We study Fe0.72Ni0.28, whose ML-estimated second-order elastic constant C12 is 112 GPa.